{"compound": "C2SrAu4", "space_group": "C2/m", "method": "ML-r²SCAN", "transverse sound speed [km/s]": 1.5}